Estimates, from a fitted model

Among its properties, Gd$_{2}$Al$_{1.06}$Ge$_{5.94}$ has an ML-estimated indentation hardness of 4.17 GPa.